Formula; Space group; System; Method; Remark; Result
Zn4O3S; Pmn21; -; ML-r2SCAN+rVV10; without LO-TO splitting; highest zone-center phonon 535 cm⁻¹
ordered Ga0.5Al0.5; C2/m; -; ML-r2SCAN; -; phonon-limited resistivity at 300 K 5.4 μΩ cm
ZrO2/Sc3Bi interface; -; -; ML-r2SCAN; a learned potential made the glass; unrelaxed work of separation 3.63 J/m²
Mn6GePo4; P4/nmm; -; ML-r2SCAN; -; shear modulus 11.4 GPa
Ga2U3Ge3; I4cm; -; ML-r2SCAN; -; shear modulus 50 GPa
ML Bi2Se3 contacted by As(01-12); -; -; ML-r2SCAN+rVV10 with HSE06 band edges; this method failed a lab check; electron barrier -0.67 eV
Co(0001) bonded to ZrSi2(001) (C49 structure); -; -; ML-r2SCAN+rVV10; this method failed a lab check; work of separation 3.68 J/m²
bilayer AgCoTe4; -; -; ML-r2SCAN+rVV10; this method failed a lab check; work of separation 0.561 J/m²
RuLaO4F; C2/m; -; ML-r2SCAN; -; formation energy -2.23 eV per atom
In2PbTl2Cl6; C2/m; -; ML-HSE06; -; estimated band gap 2.71 eV
Si0.6Be0.4O1.6/ML WSe2; -; -; ML-r2SCAN with hybrid band edges; "a learned potential made the glass; this method failed a lab check"; electron barrier 2.33 eV
CsSb3MoO11; C2/c; -; ML-r2SCAN; -; hole mass 4.2 m_e
W; Im-3m; dilute Ba solute; ML-r2SCAN; -; heat of solution from its element 7.27 eV
PtZn3Cd8Te12; P1; -; ML-r2SCAN; -; hole mass 0.93 m_e
TlIn3Y4O12; R-3c; -; ML-r2SCAN+rVV10; -; formation energy -2.74 eV per atom
Fe(110) bonded to Li2O(110) (antifluorite structure); -; -; ML-r2SCAN+rVV10; this method failed a lab check; work of separation 1.48 J/m²
amorphous 51.9GeO2-40ZnO-8.1Bi2O3 (mol%); -; -; ML-r2SCAN+rVV10; a learned potential made the glass; density 5.49 g/cm³
HfBaN2; P4/nmm; Zr(Hf) defect, growth conditions giving the lowest defect formation energy; ML-r2SCAN with HSE06 band edges; further charges may be stable; formation energy with Fermi level in mid gap 0.15 eV
NbNiKO4; P4322; -; ML-HSE06; -; formation energy -2.21 eV per atom
MgCN2(100) slab; Cmc21; -; ML-r2SCAN; -; surface energy 0.54 J/m²
Ta4TeO13; Aem2; -; ML-r2SCAN; -; bulk modulus 182 GPa
a-SiO2/a-HfO2 (oxide layer: 50% Mg + 50% Tm, 10.9×10¹⁴ cations/cm²); -; -; ML-r2SCAN; "a learned potential made the glass; this method failed a lab check; the HfO2 is largely crystalline"; threshold shift -0.286 V
Na4Ba5KP9; P21; -; ML-HSE06 with spin-orbit coupling where it matters, over all directions; -; electron effective mass 0.90 electron masses
Sb in the Au matrix (T = 600 K); -; -; ML-r2SCAN; -; free energy of segregation to grain boundaries -0.35 eV